Machine-learning estimates (not calculations):

| Formula | Theory | Free energy of solute segregation to grain boundaries [eV] |
|---|---|---|
| W in Al at 550 K | ML-r2SCAN | -0.36 |